Machine-learning estimates, not calculations

Formula & Functional & Remark & Result \\
\hline
NbIr(100)/TaS$_{3}$(10$\bar{1}$) stack & estimated r²SCAN+rVV10 & - & work of separation (WoS) 2.3 J/m² \\
Al3Sc(111) on B-ended MgB2(0001) (aluminium diboride structure) & estimated r²SCAN+rVV10 & this method has passed no lab check, and failed one on pairs that react & interfacial cleavage energy 4.12 J/m² \\
SrSn(111)/MoP(10$\bar{1}$1) stack & estimated r²SCAN+rVV10 & - & work of separation (WoS) 1.92 J/m² \\
Rb$_{2}$HgO$_{2}$(001)/MgO(100) stack & estimated r²SCAN+rVV10 & - & work of separation (WoS) 0.41 J/m² \\
I41md TaAs(103) on P6/mmm MgB2(10-11) & estimated r²SCAN+rVV10 & - & work of separation (WoS) 1.82 J/m² \\
Ti$_{5}$Si$_{4}$(100)/Pd$_{3}$P$_{2}$S$_{8}$(0001) stack & estimated r²SCAN+rVV10 & this method failed a lab check: work of separation & work of separation (WoS) 1.78 J/m² \\
Cu$_{3}$Au(100)/Re(0001) stack & estimated r²SCAN+rVV10 & - & work of separation (WoS) 4.09 J/m² \\
Pnma SrCaSi(101) on C2/c LuNbO4(110) & estimated r²SCAN+rVV10 & - & work of separation (WoS) 1.79 J/m² \\
Pd$_{3}$Sn(111)/AlPO$_{4}$(0001) stack & estimated r²SCAN+rVV10 & this method failed a lab check: work of separation & work of separation (WoS) 1.17 J/m² \\
CaPdF$_{6}$(01$\bar{1}$2)/HfO$_{2}$(011) (Pbca) stack & estimated r²SCAN+rVV10 & - & work of separation (WoS) 1.03 J/m² \\
P6/mmm LaGa2(10-11) on Fd-3m Si(100) & estimated r²SCAN+rVV10 & this method failed a lab check: work of separation & work of separation (WoS) 1.88 J/m² \\
ScSi(111)/VIr$_{3}$(100) stack & estimated r²SCAN+rVV10 & - & work of separation (WoS) 4.9 J/m² \\